Estimates, from a fitted model

# ML-estimated bulk modulus K [GPa]; ML-estimated enthalpy of formation [eV per atom]; ML-estimated Young's modulus [GPa]
Fe₀.₀₁Mg₀.₉₉Ag₂O₂: 113 -1.30 91
AgGe2P3: 80 -0.06 99
TmSbO₃: 66 -2.73 85
As2S2Se: 15.8 -0.18 30.9
Yb₅Rb₃F₁₈: 52 -3.98 76
ReGd₁₃O₆: 80 -1.89 104
MoNbO₅: 45.1 -2.40 99
Ta₀.₀₄V₀.₉₆P: 153 -0.86 274
Eu₂CsPBr₂: 22.0 -1.89 34.4
F₂: 4.01 -0.22 8.9
GdPd₃B₀.₃₅₂Si₀.₀₈₈: 146 -0.81 127
MnSiCu₂: 125 -0.13 128
La₃LiO₅: 108 -3.46 140
H₂Mn₃O₁₆Pb₂Sb₄: 109 -1.64 130
Tm₂S₀.₉₆Se₀.₀₄O₂: 128 -3.66 178
Nb₂Sr₄O₉: 98 -3.19 132
Pd₀.₃₉Rh₀.₆₁: 235 0.01 264
Zn0.96Cu0.03Pb0.01C0.2Hg0.8O3: 90 -0.91 59
cubic NaCl₀.₈₅F₀.₁₅ (No. 225): 27.5 -2.20 38.2
HfTeS: 35.5 -1.37 54
CdI: 20.0 -0.51 23.1
cubic Ir₃.₈Rh₀.₂Os (No. 225): 355 -0.01 544
Ag₂MgLu₂C₄O₇: 71 -1.75 71
Mn3Ni2N: 142 -0.27 204
Ti0.8V0.2: 105 0.00 91
V₃EuO₉: 75 -2.68 87
SnNb₂O: 152 -1.15 151
Y6Zr2Cl9: 41.1 -1.98 57
ZnGeSb₂: 57 -0.08 72
Ti₃Si₀.₃Ge₀.₇C₂: 178 -0.90 317
ZnEu₂As₂: 52 -1.16 81
Rh₃Se: 187 -0.15 166